# Surrogate-model predictions (not simulated directly)

[ML-r2SCAN+rVV10] Ta49As6Se17 (space group Pmm2): hydrostatic bulk modulus = 107 GPa
[ML-r²SCAN] AlCoB4 (space group Cmmm): cohesive energy = 5.62 eV/atom
[ML-r2SCAN shifted to the HSE06 gap] Cu2ZrCaK2P2O11 (space group Pna21): Abbe number = 34.3
[ML-r²SCAN] Ga2Ba4CO (space group P-3m1): lowest plasmon = 8.4 eV
[ML-r2SCAN with HSE06 band edges] Ga2Ca3O6 (space group I4/mmm), Ga-on-Ca antisite (GaCa) (remark: further charges may be stable): transition level below conduction band (+1/0) = 0.08 eV
[ML-r2SCAN+rVV10] melt-quenched amorphous La–K–Zr–Zn–O–N (22 at.% La, 10.8 at.% K, 9 at.% Zr, 3.1 at.% Zn, 46.3 at.% O and 8.8 at.% N) (remark: a learned potential made the glass): mean bond length = 2.452 Å
[ML-r²SCAN] AgCo4Pd (space group P4/mmm): resistivity times mean free path along worst axis = 14.7 ×10⁻¹⁶ Ω m²
[ML-r²SCAN] Ca2Ni2Ge2C (space group C2/m): elastic constant (C33) = 123 GPa